Surrogate-model predictions

| Crystal | Space group | Case | Functional | Remark | Result |
|---|---|---|---|---|---|
| 3C-CSi | F-43m | Al_{Si}–O_{Si} complex | ML-predicted HSE06 | - | pair binding energy for Al_{Si}^1- + O_{Si}^0 -> (Al_{Si}-O_{Si})^1- (energy cost of separating the pair) 0.34 eV |
| m-HfO2 | - | As_{O}–I_{O} complex | ML-HSE06 | - | pair binding energy for As_{O}^5+ + I_{O}^1+ -> (As_{O}-I_{O})^6+ (energy cost of separating the pair) 0.04 eV |
| alpha-Al2O3 | R-3c | complex formed by a W-on-Al substitution and a vanadium interstitial | ML-HSE06 | shallow levels aren't counted | (5+/6+) charge transition level above the VBM 1.31 eV |
| m-O2Zr | - | In_{Zr}–Zn_{Zr} complex | ML-estimated HSE06 | shallow levels aren't counted | (1-/0) charge transition level above the VBM 0.94 eV |